Estimated by a model fitted to DFT

monoclinic HfO2 in P21/c, Cd substituting for Hf paired with a Ta atom occupying a Hf site
functional: surrogate HSE06
remark: shallow levels aren't counted
-2/-3 ionization level above the VBM: 5.6 eV